# ML estimates for possibly hypothetical materials (not calculations)

ML-r2SCAN+rVV10 run on monolayer WS2 on Mo(110) finished: rigid work of separation = 1.6 J/m²